Values estimated by a neural network for real and hypothetical materials

We ran ML-r²SCAN on the (210) surface of Mn2In5 (P4/mbm) and found that its surface energy per unit area is 0.7 J/m^2.

We ran ML-r²SCAN on monoclinic Sc$_6$GeP$_2$S$_3$ (C2/m, No. 12) and found that its unscreened plasma frequency is 4.1 eV.

We ran ML-r²SCAN on Zn2Si5N8 (Cc) and found that its G-modulus is 125 GPa.

When interstitial Ni ($\mathrm{Ni_{i}}$) in bunsenite (NiO) is calculated with ML-HSE06 (remark: further charges may be stable), the charge-state transition level (0/+) referenced to the VBM is 3.1 eV.

When amorphous Ge32Ga26W22Zn20 oxide is calculated with ML-r²SCAN with HSE06's shift (remark: a learned potential made the glass; this method failed a lab check), the predicted optical band gap (Tauc) is 4.3 eV.

When AlGaN$_2$(000$\bar{1}$) covered by Zr$_3$Si$_2$ is calculated with ML-r²SCAN, the γ$_{int}$ is 0.1 J/m^2.

We ran ML-r²SCAN with HSE06 band edges on LaGe on Ge(111) (remark: this method failed a lab check) and found that its n-SBH is 0.5 eV.

We ran ML-r²SCAN on tetragonal NpAgLuO$_4$(110) (P4$_1$22, No. 91) and found that its E$_{vac}$ − E$_{VBM}$ is 4.2 eV.

When BaMg$_2$P$_2$(0001) on CoSi$_2$(110) is calculated with ML-r²SCAN+rVV10 (remark: this method failed a lab check), the interface separation energy is 1.5 J/m^2.

When Ca2Pt (Pnma) is calculated with ML-r²SCAN, the unscreened plasma frequency is 2.7 eV.

When the Rh(111)/1L MoSi$_2$N$_4$ junction is calculated with ML-r²SCAN+rVV10 with HSE06 band edges (remark: this method failed a lab check), the n-SBH is 0.7 eV.

When a stack of two FeCl$_2$ monolayers is calculated with ML-r²SCAN+rVV10 (remark: this method failed a lab check), the separation work is 0.21 J/m^2.